CdPd2Te6 (10-10) in P63/mmc | ML-RPBE | sulfur adsorption energy calculated with the RPBE functional 0.5 eV
FeSi2B12 (001) in Pnma | ML-r2SCAN | ΔE_H* (r2SCAN) -1.0 eV
MnSb2Te4 (0001) in R-3m | ML-RPBE | hydrogen adsorption energy calculated with the RPBE functional 1.2 eV
Zr6C3O2 in C2/m, (001) surface | ML-BEEF-vdW, on RPBE's structures | adsorption energy ΔE_H calculated with the BEEF-vdW functional -1.2 eV
DyIr3B2 (10-11) in P6/mmm | an ML model of the study of adsorption in HSE06 (starting from r2SCAN's structures) | HSE06-calculated sulfur adsorption energy ΔE_S -2.4 eV
PbSiO3 (101) in I4/m | ML-r2SCAN | ΔE_F* (r2SCAN) 0.9 eV
Ca4PtCu3 in Pmm2, (001) surface | ML-RPBE | oxygen adsorption energy calculated with the RPBE functional -1.2 eV
Pb2Ti3S8 (201) in C2/m | an ML model of the study of adsorption in HSE06+D4 (starting from r2SCAN's structures) | E_ads(H) from HSE06+D4 0.1 eV
Ce2Ru2Y in C2/c, (111) surface | ML-RPBE | CO adsorption energy (RPBE) -2.0 eV
SrLuCuS3 (130) in Cmcm | an ML model of the study of adsorption in HSE06+D4 (starting from r2SCAN's structures) | E_ads(O) from HSE06+D4 1.6 eV
Y3Co2Al9 (010) in Immm | an ML model of the study of adsorption in HSE06+D4 (starting from r2SCAN+rVV10's structures) | E_ads(O) from HSE06+D4 -2.5 eV
Heusler PrAg2In (110) | ML-BEEF-vdW, on RPBE's structures | OOH adsorption energy (BEEF-vdW) 1.9 eV
Ta3CuRh4O14 (010) in P21/c | ML-RPBE | hydrogen adsorption energy calculated with the RPBE functional -0.7 eV
Ti3Zr2Si3 in P63/mcm, (0001) surface | ML-RPBE | hydrogen adsorption energy calculated with the RPBE functional -1.3 eV
Ti3SnN4 (01-18) in R-3m | ML-RPBE | nitrogen adsorption energy calculated with the RPBE functional 0.6 eV
SrAuBi3 in Pmn21, (011) surface | ML-RPBE | oxygen adsorption energy calculated with the RPBE functional 0.3 eV